# Approximate values from a learned model for possibly hypothetical materials (not simulated directly)

Crystal & Symmetry & Case & Theory & Remark & Result \\
\hline
Zn3Rb4F10 & I4/mmm & - & ML-r2SCAN+rVV10 & - & me* 0.52 m0 \\
MnAg2TeO6 & Pmm2 & - & ML-r2SCAN+U & - & me* 0.96 m0 \\
amorphous SiO2/HfO2 stack with an oxide layer whose cations are 50% barium and 50% neodymium & - & - & ML-DFT-r2SCAN & a learned potential made the glass; this method failed a lab check; the HfO2 is largely crystalline & change in threshold voltage -1.039 V \\
K2PoO6H6 & Cmcm & - & ML-r2SCAN+rVV10, averaged at 300 K & - & mean hole effective mass mh* 1.92 m0 \\
SrK2O2 & Pbcn & Sr-on-K antisite defect (Sr(K)), at the allowed chemical potentials that minimize its formation energy & ML-r2SCAN with HSE06 band edges & further charges may be stable & formation energy (EF = Eg/2) -0.43 eV \\
junction between β-Al1.25In0.25Ga0.5O3 and β-AlInxGa1−xO3 (x = 0.25) grown on β-Ga2O3(−201) & - & - & an ML model of a dielectric-dependent hybrid + spin-orbit coupling & this method failed a lab check & valence-band offset (first layer minus the second layer) -0.07 eV \\
Cu2NiSr8(001) surface & C2/m & - & ML-r2SCAN+rVV10 & - & surface energy σ 0.40 J m⁻² \\
amorphous Ge87S8La5 oxynitride with 47% N & - & - & ML-r2SCAN+rVV10 & a learned potential made the glass & gravimetric density 4.55 g cm⁻³ \\